Rough figures, taken from calculations and perturbed at random

Calculations on the Se-on-As substitution paired with Sn occupying one Ga site at nearest-neighbour distance in ZB GaAs with approximate HSE06 yield a ε(+2/0) above the valence band maximum of 1.17 eV.
Calculations on Sn on Hf's site next to Zr on Hf's site in monoclinic HfO2 with approximate HSE06 yield an energy lowering upon pairing, Sn_Hf(-2) + Zr_Hf(0) → Sn_Hf–Zr_Hf(-2) of -0.15 eV.
With approximate HSE06, we obtain for carbon in place of one silicon atom beside boron replacing a silicon atom in 4H-SiC a fixed-charge binding energy for B_Si(0) + C_Si(0) → B_Si–C_Si(0) of 0.51 eV.
With approximate HSE06, we obtain for Mo interstitial with charge 0 in WS2 (space group P63/mmc) (bulk 2H) (remark: r2SCAN's barrier changed by -0.24 eV from the smaller supercell to the larger, so it may not be converged in the cell's size; In r2SCAN, at the lowest form or the saddle, the supercell's whole layers have slid past each other by 0.3 Å, which one atom in a real crystal can't cause, so the real barrier may differ) an energy barrier for diffusion (excluding formation) (within the (0 0 1) plane) of 0.38 eV.
Calculations on Ta_int in the +5 charge state in rhombohedral YOF with approximate r2SCAN (remark: In r2SCAN a form with the displaced host atom further from the guest, or the host further rearranged, lies up to 0.3 eV below the lowest compact form; In r2SCAN the search met a form with two or more host atoms on other elements' sites, 3.6 eV under the path's top; The r2SCAN search in 96 sites also met a path whose top is at only about 2.0 eV) yield a migration barrier (within the (0 0 1) plane) of 3.64 eV.
With approximate r2SCAN, we obtain for substitutional Ga on the Ru sublattice diffusing with a Ru vacancy in hcp Ru a migration energy (in all three dimensions) of 1.61 eV.
With approximate HSE06, we obtain for Al_i in the +1 charge state in Y2O3 (bixbyite) an energy barrier for diffusion (excluding formation) (in all three dimensions) of 1 eV.
With approximate HSE06, we obtain for the N-on-O substitution and P at a site normally held by Si side by side in hafnon, HfSiO4 a +1/0 thermodynamic level (from VBM) of 2.1 eV.